Estimates for ideal, clean interfaces

1. Pm-3m LuMg(100) on Pnma Cr3C(011): ML-r2SCAN+rVV10 work of interfacial separation 3.92 J/m^2
2. Au(111) (Fm-3m) on top of Rb2SnCl6(100) (Fm-3m): ML-r2SCAN+rVV10 (remark: this method failed a lab check: work of separation) work of interfacial separation 0.26 J/m^2
3. Co(111) (Fm-3m) on top of Sr2NI(10-14) (R-3m): ML-r2SCAN+rVV10 (remark: this method failed a lab check: work of separation) work of interfacial separation 0.93 J/m^2
4. CuTe(001) (Pmmn) on top of BeSe(110) (F-43m): ML-r2SCAN+rVV10 (remark: this method failed a lab check: work of separation) work of interfacial separation 0.21 J/m^2
5. Cr5B3(001) (I4/mcm) on top of Ir2Si(001) (Pnma): ML-r2SCAN+rVV10 work of interfacial separation 5.27 J/m^2
6. LaPd3(110) (Pm-3m) on top of Ti5Se4(110) (I4/m): ML-r2SCAN+rVV10 work of interfacial separation 1.8 J/m^2
7. Fm-3m ZrN(100) on Fm-3m Co2MnGe(110): ML-r2SCAN+rVV10 work of interfacial separation 2.75 J/m^2
8. V5Si3(110) (I4/mcm) on top of Sr2Nb2O7(010) (Cmc2_1): ML-r2SCAN+rVV10 (remark: this method failed a lab check: work of separation) work of interfacial separation 1.47 J/m^2